Surrogate-model predictions

According to ML-estimated HSE06, Sn on In's site next to interstitial Li in InGaZnO4 (space group P2/m) (an ordered alloy) has a binding energy (positive = bound) for ($\mathrm{Sn_{In}}$-$\mathrm{Li_{i}}$)$^{2+}$ formed from $\mathrm{Sn_{In}}^{+}$ + $\mathrm{Li_{i}}^{+}$ of -0.39 eV.
According to estimated HSE06, $\mathrm{Cr_{i}}$ migration in corundum Al$_2$O$_3$ (charge state 0) has a migration barrier of 3.06 eV.